Predictions of a model fitted to DFT for possibly hypothetical materials (not calculations):

## Hg₃AsTe₆ [R3m, rhombohedral]
ML-r2SCAN+D4 results
shear modulus: 10.6 GPa

## MnNi₂P [Pnma, orthorhombic]
ML-r2SCAN meta-GGA results
shear modulus: 74 GPa

## Zn₇Ni₂₁S₄O₂₄ [R3, rhombohedral]
ML-r2SCAN meta-GGA results
shear modulus: 78 GPa

## LuHfPdTa₃In₁₀ [P4mm, tetragonal]
ML-DFT (PBEsol) results
shear modulus: 49 GPa